These calculated values have been blurred a little, so none is exact

alpha-Al2O3 (R-3c), La on Al's site next to Si on Al's site | approximate HSE06 | binding energy of the complex (positive = bound) for Fermi energy at mid-gap 0.46 eV
monoclinic ZrO₂, Vac_{O}–C_{O} | approximate HSE06 | binding energy of the complex (positive = bound) for neutral defects 3.21 eV
ferroelectric orthorhombic HfO₂, Y_{Hf}–Ti_{Hf} | approximate HSE06 | binding energy of the complex (positive = bound) for neutral defects 0.48 eV
hexagonal BN, Be_{B}–Al_{B} | approximate HSE06 | binding energy of the complex (positive = bound) for (Al_{B}-Be_{B})¹⁺ formed from Al_{B}⁰ + Be_{B}⁰ + h⁺ 0.81 eV
4H-SiC (P63mc), O on C's site next to a vacancy of Si | approximate HSE06 (remark: v_Si(-4) may not be converged; v_Si can rearrange into a lower defect) | binding energy of the complex (positive = bound) for Fermi energy at the conduction band edge 4.64 eV
anatase (TiO₂), Y_{Ti}–N_{O} | approximate HSE06 (remark: N_O–Y_Ti(+4) has rearranged away from the named sites; N_O–Y_Ti(+4) may not be converged; the host may rearrange around N_O–Y_Ti(+4)) | binding energy of the complex (positive = bound) for (N_{O}-Y_{Ti})⁴⁺ formed from N_{O}⁵⁺ + Y_{Ti}¹⁻ 0.19 eV
rhombohedral LaAlO₃ (R3̄c), Sr_{La}–Sr_{La} | approximate HSE06 | binding energy of the complex (positive = bound) for Fermi energy at the conduction band edge -0.33 eV
AlN, Sc_{Al}–Be_{Al} | approximate HSE06 | binding energy of the complex (positive = bound) for (Be_{Al}-Sc_{Al})¹⁺ formed from Be_{Al}⁰ + Sc_{Al}⁰ + h⁺ -0.02 eV
ZnO, Hᵢ–Mg_{Zn} | approximate HSE06 | binding energy of the complex (positive = bound) for neutral defects 0.28 eV
GaN, Liᵢ–B_{Ga} | approximate HSE06 | binding energy of the complex (positive = bound) for Fermi energy at the valence band edge 0.21 eV
GaAs, Si_{Ga}–Si_{Ga} | approximate HSE06 | binding energy of the complex (positive = bound) for Fermi energy at mid-gap -0.58 eV
rutile GeO₂, Vac_{O}–Vac_{O} | approximate HSE06 | binding energy of the complex (positive = bound) for (Vac_{O}-Vac_{O})⁰ formed from Vac_{O}⁰ + Vac_{O}⁰ 1.2 eV
bixbyite In2O3 (Ia-3), Mg on In's site next to a vacancy of In | approximate HSE06 | binding energy of the complex (positive = bound) for (Mg_{In}-Vac_{In})³⁻ formed from Mg_{In}¹⁻ + Vac_{In}²⁻ -0.3 eV
InGaZnO₄ (P2/m), Zn_{Ga}–Sn_{Ga}, ordered alloy phase | approximate HSE06 | binding energy of the complex (positive = bound) for neutral defects 2.73 eV
low quartz (SiO₂), S_{O}–As_{Si} | approximate HSE06 (remark: S_O(+2) may not be converged; the host may rearrange around S_O(+2)) | binding energy of the complex (positive = bound) for Fermi energy at the valence band edge -0.37 eV
zinc-blende SiGe, Hᵢ–Fᵢ, ordered alloy phase | approximate HSE06 (remark: F_i can rearrange into a lower defect) | binding energy of the complex (positive = bound) for (Fᵢ-Hᵢ)⁰ formed from Fᵢ¹⁻ + Hᵢ¹⁺ 1.09 eV